Estimated by a model fitted to DFT

3C-silicon carbide, S_{Si}–Ge_{Si} complex by ML-HSE06 (remark: shallow levels aren't counted) → (0/+1) level's depth below the conduction band minimum 0.15 eV
rutile tin dioxide, Y_{Sn}–Si_{Sn} complex by ML-estimated HSE06 (remark: shallow levels aren't counted) → (0/+1) level's depth below the conduction band minimum 2.27 eV
ZB indium phosphide, Li_{i}–H_{i} complex by ML-HSE06 (remark: shallow levels aren't counted) → (0/+2) level's depth below the conduction band minimum 0.53 eV
germanium-I, Mn_{i}–Te_{Ge} complex by estimated HSE06 (remark: shallow levels aren't counted) → (+1/+2) level's depth below the conduction band minimum 0.32 eV